Machine-learning estimates, not calculations

theta-Al2O3 [C2/m], complex of Be substituting for Al and a Li interstitial defect (Be_Al–Li_i) by surrogate HSE → pair binding energy (> 0 is attractive) for neutral defects 6.61 eV